Calculated results with some random noise added

C on O's site next to a vacancy of O in baddeleyite-type HfO2 was studied in approximate HSE06, where its transition level above valence band (-1/-2) equals 4.77 eV.